Estimates, from a fitted model

Each compound, then its ML-estimated elastic constant C11 [GPa]
MnAlHo2: 100
Cs3Li3NdCl9: 36
Re3Ge: 460
Tb2Zr2O7: 310
Ca2.99Mg0.01Fe1.97Al0.03Si3O12: 290
Se54Ga23Ti23: 110
Al0.8Co6.32Nb0.704W0.176: 260
HoNi2Ge2C: 230
Co0.07Ni0.93F2: 150
GaAs0.73I0.27 (F-43m): 90
TaC0.8836N0.0564: 675
ErAsO4: 260
LuCo2B2C: 320
SmAgSn: 130
Hf0.8Y0.2O1.909: 360
Zn2As: 90